Within ML-DFT-HSE06, orthorhombic SrSnO3(001) surface (Cmcm) (from the bulk band edges) is found to have an electron affinity of 2.8 eV.

Within ML-DFT-HSE06, orthorhombic Ba2FeCrO5(011) surface (Ima2) (from the bulk band edges) is found to have an electron affinity of 1.3 eV.

The (2-1-12) surface of MnV2O6 (P-31m) (from the bulk band edges) was studied in ML-r²SCAN+U, where its electron affinity equals 5.7 eV.

Within ML-DFT-r2SCAN, matlockite-type TbOCl(001) surface (from the bulk band edges) (remark: 4f levels left out) is found to have an electron affinity of 2.3 eV.

The (101) surface of Cu2VO3(NbO4) (Cm) (from the bulk band edges) was studied in ML-DFT-HSE06, where its electron affinity equals 5.1 eV.

Within ML-DFT-HSE06, tetragonal MgCu2TiS4(110) surface (P-42m) (from the bulk band edges) is found to have an electron affinity of 3.3 eV.

Within ML-DFT-HSE06, the (10-1) surface of Y3BO5(OH)3 (P21/m) (from the bulk band edges) is found to have an electron affinity of 0.9 eV.

Within ML-r²SCAN+U, triclinic C11H12O6(113) surface (P-1) (from the bulk band edges) is found to have an electron affinity of 2.7 eV.

monoclinic Na3InS3(100) surface (P2_1/c) (from the bulk band edges) was studied in ML-DFT-r2SCAN, where its electron affinity equals 2.3 eV.

orthorhombic Sr4B2ON4(001) surface (Cmce) (from the bulk band edges) was studied in ML-DFT-r2SCAN, where its electron affinity equals 0.9 eV.

monoclinic C16H13BrOS(010) surface (Cc) (from the bulk band edges) was studied in ML-DFT-HSE06, where its electron affinity equals 2.2 eV.

Within ML-DFT-HSE06, orthorhombic K2TiSe2S(100) surface (Cmc2_1) (from the bulk band edges) is found to have an electron affinity of 2.9 eV.

Within ML-DFT-HSE06, orthorhombic K2ScNbS4(001) surface (Fddd) (from the bulk band edges) is found to have an electron affinity of 1.7 eV.

Within ML-DFT-r2SCAN, orthorhombic CaLaAgSe3(100) surface (Pnma) (from the bulk band edges) is found to have an electron affinity of 3.6 eV.

Within ML-DFT-HSE06, rhombohedral C22H24TaN4O4(11-20) surface (R3m) (from the bulk band edges) is found to have an electron affinity of 2.8 eV.

Within ML-DFT-HSE06, rhombohedral RhLaO3(10-11) surface (R-3c) (from the bulk band edges) is found to have an electron affinity of 2.6 eV.